However they are worded, all statements below give machine-learned estimates of the named method's results, not calculations or measurements. Some random noise has been added.

According to ML-hybrid DFT (HSE06), the binding energy of the complex (neutral pair from neutral constituents, positive means attraction) for the Cd_Si-Cu_i complex in zinc-blende SiGe (compositionally ordered alloy) equals 1.74 eV.
In the case of a complex of Se on the Ge site and Y on the Ge site (Se_Ge–Y_Ge) in zinc blende SiGe (F-43m, ordered arrangement of the alloy atoms), the binding energy (positive if they attract) (between neutral defects) from ML-hybrid DFT (HSE06) is 1.57 eV.
Method: ML-hybrid DFT (HSE06); property: pair binding energy (neutral pair from neutral constituents, > 0 is attractive); structure: the (Si_Sb + Sr_Ga) complex in zinc-blende GaSb (F-43m, no. 216); value: about 0.3 eV.
This section concerns the F_i defect at the interface between amorphous CaO and Si (001) (remark: an idealized interface; a learned potential made the glass), whose segregation energy (minimum dopant energy over interface sites minus its energy within the semiconductor) in ML-DFT (r2SCAN) is -1.4 eV.
